ML-r2SCAN+U gives monoclinic NiAgY2O5 (P21/c) a hole mass of 1.98 m_e.

ML-r²SCAN predicts that tetragonal Re5CrV4 (P4/mmm) has a shear modulus of 148 GPa.

ML-r²SCAN predicts that V2AlC on AlGaN2(000-1) has an interface energy of -0.30 J/m².

ML-r²SCAN predicts that cubic SnAgIr4Mn2 (Pm-3m) has a predicted band gap of 0.00 eV.

ML-RPBE gives the monoclinic SnCdCu2SeS3 (510) surface (Cm) an adsorption energy of CO by RPBE of -0.58 eV.

ML-HSE06 gives O-site Cl (Cl_O) in rhombohedral Ca2SrTeO6 (R-3) (remark: further charges may be stable) a transition level above valence band (+1/0) of 3.84 eV.

ML-r²SCAN gives amorphous HfO2 with an Au3Ag overlayer (remark: a learned potential made the glass) a unrelaxed work of separation of 0.64 J/m².

ML-r²SCAN predicts that nickel in rhodium at 500 K has a free energy of segregation to grain boundaries of -0.20 eV.

ML-r²SCAN gives rhombohedral H2Pd3PtBr2O8 (R-3m) (remark: without LO-TO splitting) a top optical phonon of 2933 cm-1.

ML-r²SCAN gives amorphous Te23As5S72 (remark: a learned potential made the glass) a static dielectric constant of 10.9.

ML-r2SCAN+rVV10 gives amorphous ZnO–B2O3–SiO2 (50.9 mol% ZnO, 24.2 mol% B2O3, 24.8 mol% SiO2) (remark: a learned potential made the glass) a density of 3.41 g/cm³.

ML-r²SCAN predicts that orthorhombic ZnSm2BaO5 (Pnma) has an energy of formation of -3.11 eV/atom.